Surrogate-model predictions

MgO (Fm-3m), Al on Mg's site next to Sb on Mg's site | ML-estimated HSE06 (remark: shallow levels aren't counted) | thermodynamic 0/-2 level above the valence band: 6.37 eV
α-Al2O3, extra Ni atom between lattice sites with a vacancy on the Al sublattice as its nearest neighbour | ML-estimated HSE06 | neutral-state association energy: 8.25 eV